Estimated by a model fitted to DFT

formula  theory  remark  interfacial work of separation [J/m²]
CrB4 (001) [Pnnm] deposited on YPt2 (111) [Fd-3m]  surrogate r2SCAN+rVV10  -  3.95
ZrW2 (110) [Fd-3m] deposited on Nb2O5 (100) [C2/c]  surrogate r2SCAN+rVV10  this method failed a lab check: work of separation  3.16
Ta (110) [Im-3m] deposited on Sr4P2O (101) [I4/mmm]  surrogate r2SCAN+rVV10  this method failed a lab check: work of separation  1.8
Pmn21 Cu2ZnSiS4(010) on P-3m1 Pr2O2Se(0001)  surrogate r2SCAN+rVV10  -  0.58
V (100) [Im-3m] deposited on Mo2N (101) [I41/amd]  surrogate r2SCAN+rVV10  -  5.1
Nb3Sn (110) [Pm-3n] deposited on ZrSe3 (001) [P21/m]  surrogate r2SCAN+rVV10  this method failed a lab check: work of separation  2.36
LiTl (110) [Pm-3m] deposited on NiMnSb (110) [F-43m]  surrogate r2SCAN+rVV10  -  1.57
Si3Ge (110) [P-4m2] [diamond structure (100)] deposited on NaHoS2 (10-14) [R-3m]  surrogate r2SCAN+rVV10  -  0.95
CoSi (100) [P213] deposited on ZnSe (110) [F-43m]  surrogate r2SCAN+rVV10  this method failed a lab check: work of separation  0.93
Sr2PdO3 (001) [Immm] deposited on HfS2 (0001) [P-3m1]  surrogate r2SCAN+rVV10  -  0.49
ScNbO4 (110) [P2/c] deposited on Dy2O3 (110) [Ia-3]  surrogate r2SCAN+rVV10  -  2.75
Pnma Cr3C2(101) on F-43m NiMnSb(100)  surrogate r2SCAN+rVV10  -  3.61
WC (10-10) [P-6m2] deposited on RbDyS2 (10-11) [R-3m]  surrogate r2SCAN+rVV10  this method failed a lab check: work of separation  0.83
CuAu3 (110) [Pm-3m] deposited on FeSe2 (101) [Pnnm]  surrogate r2SCAN+rVV10  this method failed a lab check: work of separation  1.45
Hf3AlN (010) [Cmcm] deposited on WSe2 (0001) [P63/mmc]  surrogate r2SCAN+rVV10  this method failed a lab check: work of separation  1.5
Cu3Ge (100) [Pmmn] deposited on BaSnO3 (110) [Pm-3m]  surrogate r2SCAN+rVV10  this method failed a lab check: work of separation  1.25
Ni (111) on a KBr (110) substrate  surrogate r2SCAN+rVV10  this method failed a lab check: a work of adhesion's change between two substrates  0.52
Pnma PdSi(101) on Pm-3m LiTl(110)  surrogate r2SCAN+rVV10  -  1.83
TiRu (110) [Pm-3m] deposited on MoB (001) [I41/amd]  surrogate r2SCAN+rVV10  -  5.32
VN (100) [Fm-3m] deposited on MgSiAs2 (001) [I-42d]  surrogate r2SCAN+rVV10  this method failed a lab check: work of separation  1.14
TbTe (100) [Fm-3m] deposited on MnPS3 (001) [C2/m]  surrogate r2SCAN+rVV10  this method failed a lab check: work of separation  0.66
P6322 Ni3N(0001) on Pmmn Cu3Ge(100)  surrogate r2SCAN+rVV10  -  4
Be (0001) on a NiGe (210) substrate  surrogate r2SCAN+rVV10  this method has passed no lab check, and failed one on pairs that react  2.66
Pm-3n W(100) on P63/mmc Mg(0001)  surrogate r2SCAN+rVV10  -  2.91
ZnAl2Se4 (100) [I-4] deposited on BaI2 (100) [Pnma]  surrogate r2SCAN+rVV10  -  0.67
Cu (001) on a ZnAl2O4 (001) substrate  surrogate r2SCAN+rVV10  this method failed a lab check: a work of adhesion's change between two substrates  0.99
Pm-3m ScAl3(111) on P-3m1 SrMg2N2(0001)  surrogate r2SCAN+rVV10  this method failed a lab check: work of separation  1.2
TbZn (111) [Pm-3m] deposited on Hf2S (0001) [P63/mmc]  surrogate r2SCAN+rVV10  -  3.08
Fddd TiSi2(010) on Pm-3m LiTl(111)  surrogate r2SCAN+rVV10  -  1.89
CoSi (110) [P213] deposited on PdSb2 (110) [Pa-3]  surrogate r2SCAN+rVV10  -  2.26
Ag (100) [Fm-3m] deposited on SrHg (111) [Pm-3m]  surrogate r2SCAN+rVV10  -  1.58
CaWO4 (001) [I41/a] deposited on AgYTe2 (001) [P-421m]  surrogate r2SCAN+rVV10  -  0.58